| compound | space group | system | theory | remark | result |
|---|---|---|---|---|---|
| V$_{3}$Ge/α-Ga$_{2}$O$_{3}$(0001) Schottky junction | - | - | ML-DFT-r2SCAN | - | interfacial energy γ -0.6 J m-2 |
| BaY$_{2}$Sc$_{2}$O$_{7}$ | #136 | O monovacancy | ML-r2SCAN with HSE06 band edges | further charges may be stable | E(0/+1) - E$_{VBM}$ 4.1 eV |
| Nd$_{2}$SrO$_{4}$ | #62 | - | ML-DFT-HSE06 | - | optical permittivity ε$_{opt}$ 3.8 |
| F-43m InAs(110) on I41/amd BaCu2O2(001) | - | - | ML-r2SCAN+rVV10 with HSE06 band edges | - | VBO (InAs relative to BaCu$_{2}$O$_{2}$) 0.6 eV |
| Sr$_{3}$DyRhO$_{6}$ | #167 | - | ML-DFT-r2SCAN | - | static relative permittivity 14 |
| Bi2Si3O9 | P63/m | Pb on Bi's site | ML-DFT-HSE06 | further charges may be stable | E(0/+1) - E$_{VBM}$ 0.7 eV |
| YScPt$_{2}$ | #123 | - | ML-DFT-r2SCAN | - | predicted electronic band gap 0.0 eV |
| NaPO2F2 | P-1 | - | ML-DFT-HSE06 | - | predicted electronic band gap 7.4 eV |
| MgSc$_{2}$Zn$_{2}$GaRh$_{2}$ | #164 | - | ML-DFT-r2SCAN | - | predicted electronic band gap 0.0 eV |
| two-layer NbOBi$_{2}$ slab | - | - | ML-r2SCAN+rVV10 | this method failed a lab check | interfacial work of separation 0.38 J m-2 |
| Hf$_{5}$Sn$_{3}$/GaAs(110) Schottky junction | - | - | ML-DFT-r2SCAN | - | interfacial energy γ 0.0 J m-2 |
| SrCuZnAl | #160 | - | ML-DFT-r2SCAN | - | predicted electronic band gap 0.0 eV |